hexagonal Mg2Cr3C5 in No. 187 by ML-DFT-r2SCAN => bulk modulus B 168 GPa
LiBi3O8 in Cmmm by ML-r2SCAN+rVV10 => formation enthalpy -1.07 eV per atom